Surrogate-model predictions

We ran surrogate HSE06 on Ca on Al's site next to Ta on Al's site in α-Al2O3 (space group R-3c) and found that its complex binding energy (Ca_Al^{1-} + Ta_Al^{0} ⇌ (Ca_Al-Ta_Al)^{1-}, energy cost of separating the pair) is 0.27 eV.
We ran ML-HSE06 on a F–Nb defect pair (F_i–Nb_Si) in alpha-quartz silica (space group P3221, No. 154) and found that its complex binding energy (Nb_Si^{1-} + F_i^{1-} ⇌ (Nb_Si-F_i)^{2-}, energy cost of separating the pair) is -0.03 eV.
We ran ML-estimated HSE06 on a Fe–Mg defect pair (Fe_i–Mg_Hf) in baddeleyite-type hafnium oxide and found that its complex binding energy (Mg_Hf^{0} + Fe_i^{3+} ⇌ (Mg_Hf-Fe_i)^{3+}, energy cost of separating the pair) is 1.22 eV.
When a Co–Be defect pair (Co_i–Be_i) in quartz-type germanium dioxide is calculated with ML-predicted HSE06, the complex binding energy (Fermi level in the middle of the gap, energy cost of separating the pair) is -1.13 eV.
When a Sc–La defect pair (Sc_Al–La_Al) in wurtzite aluminum nitride (space group P63mc, No. 186) is calculated with ML-estimated HSE06, the complex binding energy (La_Al^{0} + Sc_Al^{0} + e⁻ ⇌ (La_Al-Sc_Al)^{1-}, energy cost of separating the pair) is 0.06 eV.
We ran ML-predicted HSE06 on a N–Bi defect pair (N_i–Bi_Si) in 4H-silicon carbide and found that its complex binding energy (Bi_Si^{1+} + N_i^{1-} ⇌ (Bi_Si-N_i)^{0}, energy cost of separating the pair) is 0.88 eV.
We ran ML-HSE06 on an Y–W defect pair (Y_Ga–W_Ga) in alpha-gallium nitride and found that its complex binding energy (W_Ga^{3+} + Y_Ga^{0} ⇌ (W_Ga-Y_Ga)^{3+}, energy cost of separating the pair) is 0.12 eV.
When a Na–Li defect pair (Na_i–Li_i) in diamond cubic silicon is calculated with ML-estimated HSE06, the complex binding energy (Fermi level at the conduction band minimum, energy cost of separating the pair) is 0 eV.
We ran ML-HSE06 on a W–Al defect pair (W_Zr–Al_Zr) in baddeleyite (zirconia) and found that its complex binding energy (Al_Zr^{1-} + W_Zr^{1+} ⇌ (Al_Zr-W_Zr)^{0}, energy cost of separating the pair) is 0.41 eV.
We ran ML-HSE06 on a C–Ba defect pair (C_B–Ba_B) in c-boron nitride and found that its complex binding energy (Ba_B^{0} + C_B^{1+} ⇌ (Ba_B-C_B)^{1+}, energy cost of separating the pair) is 0.95 eV.
We ran estimated HSE06 on a N–La defect pair (N_i–La_Zr) in monoclinic HZO (space group Pc, No. 7) (ordered alloy) and found that its complex binding energy (La_Zr^{1-} + N_i^{2+} ⇌ (La_Zr-N_i)^{1+}, energy cost of separating the pair) is 0.61 eV.
When an O–Fe defect pair (O_As–Fe_Ga) in ZB gallium arsenide is calculated with estimated HSE06, the complex binding energy (Fermi level at the valence band maximum, energy cost of separating the pair) is 0.45 eV.
We ran estimated HSE06 on a Ge–As defect pair (Ge_Y–As_Y) in bixbyite yttrium oxide and found that its complex binding energy (neutral pair from neutral constituents, energy cost of separating the pair) is 0.97 eV.
We ran surrogate HSE06 on a Zr–La defect pair (Zr_Ga–La_Ga) in cubic gallium phosphide and found that its complex binding energy (La_Ga^{0} + Zr_Ga^{0} ⇌ (La_Ga-Zr_Ga)^{0}, energy cost of separating the pair) is 0.12 eV.
We ran ML-predicted HSE06 on a P–Ba defect pair (P_In–Ba_In) in zinc-blende indium phosphide (space group F-43m, No. 216) and found that its complex binding energy (Fermi level in the middle of the gap, energy cost of separating the pair) is 1.13 eV.
We ran surrogate HSE06 on an O–I defect pair (O_i–I_O) in beta-gallium oxide (space group C2/m, No. 12) and found that its complex binding energy (I_O^{1+} + O_i^{1+} ⇌ (I_O-O_i)^{2+}, energy cost of separating the pair) is -0.11 eV.